Machine-learning estimates for materials that may not exist

- ScCo5Ag4 (P4/mmm, no. 123): ML-r²SCAN reflectance (dip in reflectance) 52.6 %